Estimated by a model fitted to DFT

Nitrogen-vacancy-assisted migration of nitrogen-site arsenic in silicon nitride [P6₃/m] (β-phase, 3+ charge state) was studied in ML-predicted r2SCAN, where its migration barrier equals 3.71 eV. B migration by the interstitial mechanism in GaSb [F-43m] (zinc-blende, charge -1) was studied in ML-r2SCAN, where its migration barrier equals 0.6 eV. Within estimated r2SCAN, Ba migration by the vacancy mechanism in SiC [P63mc] (4H, on C's site, paired with a vacancy of C, charge +2) is found to have a migration barrier of 5.27 eV. As migration by the vacancy mechanism in ZnSe [F-43m] (zinc-blende, on Se's site, paired with a vacancy of Se, charge +3) was studied in ML-HSE06, where its migration barrier equals 1.55 eV. Within ML-predicted HSE06, Mn migration by the interstitial mechanism in GeO2 [P3121] (α-quartz, charge +1) is found to have a migration barrier of 0.25 eV. Hafnium-vacancy-assisted migration of hafnium-site lutetium in hafnia [Pca2₁] (polar orthorhombic, 5- charge state) was studied in estimated HSE06, where its migration barrier equals 2.96 eV. Within surrogate r2SCAN, niobium hopping between interstitial positions in gallium nitride [P6₃mc] (wurtzite, 2+ charge state) is found to have a migration barrier of 1.44 eV. Cadmium-vacancy-assisted migration of cadmium-site titanium in cadmium telluride [F4̄3m] (zinc-blende, 2- charge state) was studied in ML-predicted r2SCAN, where its migration barrier equals 1.34 eV. Silver hopping between interstitial positions in magnesium oxide [Fm3̄m] (rock-salt, 2+ charge state) was studied in surrogate HSE06, where its migration barrier equals 1.02 eV. Within surrogate r2SCAN, palladium hopping between interstitial positions in yttrium fluoride [Pnma] (orthorhombic, neutral charge state) is found to have a migration barrier of 0.79 eV. Within surrogate r2SCAN, ruthenium hopping between interstitial positions in zirconium dioxide [P4₂/nmc] (tetragonal, 1+ charge state) is found to have a migration barrier of 2.14 eV. Molybdenum hopping between interstitial positions in aluminum nitride [P6₃mc] (wurtzite, 1+ charge state) was studied in surrogate HSE06, where its migration barrier equals 1.92 eV. As migration by the vacancy mechanism in SiO2 [P3221] (α-quartz, on O's site, paired with a vacancy of O, charge +3) was studied in ML-r2SCAN, where its migration barrier equals 3.57 eV. Within ML-estimated r2SCAN, molybdenum hopping between interstitial positions in titanium dioxide [I4₁/amd] (anatase, 6+ charge state) is found to have a migration barrier of 2.22 eV. Copper hopping between interstitial positions in zinc telluride [F4̄3m] (zinc-blende, 2+ charge state) was studied in ML-estimated HSE06, where its migration barrier equals 0.43 eV. Within ML-estimated r2SCAN, chlorine hopping between interstitial positions in carbon [Fd3̄m] (diamond-cubic, neutral charge state) is found to have a migration barrier of 1.87 eV. Vanadium hopping between interstitial positions in gallium(III) oxide [C2/m] (β-phase, 2+ charge state) was studied in ML-estimated r2SCAN, where its migration barrier equals 0.82 eV. Within ML-estimated HSE06, Sr migration by the interstitial mechanism in BN [P63/mmc] (hexagonal, charge +2) is found to have a migration barrier of 0.56 eV. Phosphorus-vacancy-assisted migration of phosphorus-site fluorine in gallium phosphide [F4̄3m] (zinc-blende, 3+ charge state) was studied in estimated HSE06, where its migration barrier equals 2.55 eV. F migration by the vacancy mechanism in GaAs [F-43m] (zinc-blende, on As's site, paired with a vacancy of As, charge +3) was studied in estimated r2SCAN, where its migration barrier equals 2.25 eV. Titanium hopping between interstitial positions in zinc oxide [P6₃mc] (wurtzite, 2+ charge state) was studied in ML-estimated r2SCAN, where its migration barrier equals 1.14 eV. Mo migration by the interstitial mechanism in CaF2 [Fm-3m] (fluorite-type, charge +1) was studied in estimated r2SCAN, where its migration barrier equals 1.82 eV. Within ML-estimated r2SCAN, aluminum-vacancy-assisted migration of aluminum-site nitrogen in aluminum [Fm3̄m] (fcc) is found to have a migration barrier of 1.43 eV. Br migration by the interstitial mechanism in BAs [F-43m] (zinc-blende, charge +1) was studied in ML-predicted r2SCAN, where its migration barrier equals 1.65 eV. Within estimated r2SCAN, Mo migration by the interstitial mechanism in LaAlO3 [R-3c] (rhombohedral, charge +6) is found to have a migration barrier of 3.29 eV. Molybdenum-vacancy-assisted migration of molybdenum-site iron in molybdenum [Im3̄m] (bcc) was studied in ML-r2SCAN, where its migration barrier equals 1.44 eV. C migration by the interstitial mechanism in SnO2 [P42/mnm] (rutile, charge +2) was studied in ML-predicted r2SCAN, where its migration barrier equals 1.36 eV. Within estimated r2SCAN, Br migration by the interstitial mechanism in Y3Al5O12 [Ia-3d] (garnet, charge +1) is found to have a migration barrier of 1.05 eV. Within estimated r2SCAN, zinc-vacancy-assisted migration of zinc-site tantalum in zinc sulphide [F4̄3m] (zinc-blende, 1+ charge state) is found to have a migration barrier of 1.7 eV. Within ML-estimated HSE06, bromine hopping between interstitial positions in beryllium oxide [P6₃mc] (wurtzite, 1- charge state) is found to have a migration barrier of 1.86 eV. Chromium hopping between interstitial positions in disilicon dinitride oxide [Cmc2₁] (orthorhombic, neutral charge state) was studied in ML-r2SCAN, where its migration barrier equals 0.54 eV.